Estimates for ideal, clean interfaces

Crystal, Theory, Remark, Work of separation [J/m²]
LiTa3O8 (110)/Cs2PbCl6 (110), surrogate r2SCAN+rVV10, -, 0.26
Ta2C (0001)/CaAgAs (10-10), surrogate r2SCAN+rVV10, this method failed a lab check: work of separation, 3.15
hexagonal YSi2 (10-11)/NbAs (101), surrogate r2SCAN+rVV10, -, 2.02
P63/mmc WB2(0001) on Fm-3m RbI(110), surrogate r2SCAN+rVV10, this method failed a lab check: work of separation, 0.69
SrGa4 (103)/cubic CuI (100), surrogate r2SCAN+rVV10, this method failed a lab check: work of separation, 0.68
Pm-3m NdCd(110) on P42/mnm MoO2(100), surrogate r2SCAN+rVV10, -, 2.37
Pn-3m Ag2O(110) on R-3c FeBO3(10-11), surrogate r2SCAN+rVV10, -, 1.3
Sb2Te3 (0001)/CuInTe2 (110), surrogate r2SCAN+rVV10, -, 0.19